Surrogate-model predictions

| compound | functional | remark | result |
|---|---|---|---|
| tetragonal OsAl2(101) on an orthorhombic Li2PdO2(001) substrate | ML-r2SCAN+rVV10 | - | work of separation per unit area 1.83 J/m2 |
| hexagonal LaGa2(0001) on a hexagonal Dy(0001) substrate | ML-r2SCAN+rVV10 | - | work of separation per unit area 2.74 J/m2 |
| Pm-3n Nb3Sn(111) on F-43m GaP(100) | ML-r2SCAN+rVV10 | this method failed a lab check: work of separation | work of separation per unit area 3.05 J/m2 |
| hexagonal AuSn(10-10) on a tetragonal MgGeAs2(001) substrate | ML-r2SCAN+rVV10 | this method failed a lab check: work of separation | work of separation per unit area 1.29 J/m2 |
| orthorhombic SrNbO3(010) on a tetragonal Sr2TiO4(001) substrate | ML-r2SCAN+rVV10 | this method failed a lab check: work of separation | work of separation per unit area 3.02 J/m2 |
| tetragonal NbPd3(101) on a cubic K2O(111) substrate | ML-r2SCAN+rVV10 | this method failed a lab check: work of separation | work of separation per unit area 1.25 J/m2 |
| CuAu(101) on In2O3(0001) (corundum structure) | ML-r2SCAN+rVV10 | this method failed a lab check: a work of adhesion's change between two substrates | interface separation energy 1.25 J/m2 |
| F-43m CdS(110) on F-43m CdSe(110) | ML-r2SCAN+rVV10 | - | work of separation per unit area 1.02 J/m2 |
| cubic TaN(100) on an orthorhombic Sc2Te3(001) substrate | ML-r2SCAN+rVV10 | this method failed a lab check: work of separation | work of separation per unit area 0.91 J/m2 |
| Fm-3m HfN(100) on P63/mmc Mg(0001) | ML-r2SCAN+rVV10 | - | work of separation per unit area 1.39 J/m2 |
| hexagonal TaGe2(10-10) on a cubic CoCr2O4(110) substrate | ML-r2SCAN+rVV10 | this method failed a lab check: work of separation | work of separation per unit area 2.49 J/m2 |
| Pm-3m PaIr3(100) on P42/mnm RuO2(110) | ML-r2SCAN+rVV10 | - | work of separation per unit area 3.51 J/m2 |
| orthorhombic SnWO4(010) on a rhombohedral RbTbS2(10-14) substrate | ML-r2SCAN+rVV10 | - | work of separation per unit area 0.33 J/m2 |
| tetragonal BaNb7O9(001) on a tetragonal NbAs(103) substrate | ML-r2SCAN+rVV10 | - | work of separation per unit area 1.09 J/m2 |
| tetragonal TaNi2(112) on a tetragonal CoPt(100) substrate | ML-r2SCAN+rVV10 | - | work of separation per unit area 4.98 J/m2 |
| Pm-3m HoHg(111) on P63/mmc Be(0001) | ML-r2SCAN+rVV10 | - | work of separation per unit area 2.31 J/m2 |
| P63/mmc Ta4AlC3(0001) on I41/a BaWO4(001) | ML-r2SCAN+rVV10 | this method failed a lab check: work of separation | work of separation per unit area 1.27 J/m2 |
| hexagonal NdGa2(0001) on an orthorhombic Sn2S3(101) substrate | ML-r2SCAN+rVV10 | this method failed a lab check: work of separation | work of separation per unit area 2.11 J/m2 |
| hexagonal ScB2(10-11) on an orthorhombic YGe3(010) substrate | ML-r2SCAN+rVV10 | - | work of separation per unit area 2.45 J/m2 |
| Fm-3m NaCl(110) on P-3m1 Ho2O2Se(0001) | ML-r2SCAN+rVV10 | - | work of separation per unit area 0.34 J/m2 |
| Fd-3m MgCu2(100) on Fd-3m YPt2(100) | ML-r2SCAN+rVV10 | - | work of separation per unit area 2.69 J/m2 |
| Pm-3m Cu3Au(100) on Fm-3m TbTe(100) | ML-r2SCAN+rVV10 | - | work of separation per unit area 1.78 J/m2 |
| hexagonal Zr5Si3(10-10) on a cubic LaS(100) substrate | ML-r2SCAN+rVV10 | - | work of separation per unit area 2.06 J/m2 |
| rhombohedral Ni3S2(10-11) on a tetragonal Ba2CaWO6(001) substrate | ML-r2SCAN+rVV10 | this method failed a lab check: work of separation | work of separation per unit area 1.42 J/m2 |
| cubic NaBr(100) on a cubic BaS(100) substrate | ML-r2SCAN+rVV10 | - | work of separation per unit area 0.29 J/m2 |
| cubic CuBr(100) on a cubic KZnF3(100) substrate | ML-r2SCAN+rVV10 | - | work of separation per unit area 0.47 J/m2 |
| tetragonal TaRu(101) on a cubic Co2FeAl(100) substrate | ML-r2SCAN+rVV10 | - | work of separation per unit area 4.72 J/m2 |
| orthorhombic FeAl6(100) on a rhombohedral PdCoO2(01-12) substrate | ML-r2SCAN+rVV10 | - | work of separation per unit area 2.8 J/m2 |
| Ti(0001) coating on MoN(0001) (δ-MoN structure) | ML-r2SCAN+rVV10 | this method has passed no lab check, and failed one on pairs that react | interface separation energy 5.88 J/m2 |
| Zn(0001) coating on IrSi(011) (MnP structure) | ML-r2SCAN+rVV10 | this method has passed no lab check, and failed one on pairs that react | interface separation energy 1.99 J/m2 |
| cubic GeTe(110) on a tetragonal LaOF(001) substrate | ML-r2SCAN+rVV10 | - | work of separation per unit area 0.44 J/m2 |
| hexagonal Ru7B3(10-10) on a tetragonal BaHBr(001) substrate | ML-r2SCAN+rVV10 | this method failed a lab check: work of separation | work of separation per unit area 0.94 J/m2 |